monoclinic V2ZnCuO7 (P21/c); ML-r²SCAN; ρ: 4.32 g/cm3